tetragonal F2 Np2 O1 Se2 Sr2 in I4/mmm, tetragonal by ML-r²SCAN+U (remark: without LO-TO splitting) => maximum zone-center phonon frequency (no LO-TO splitting) 393 cm-1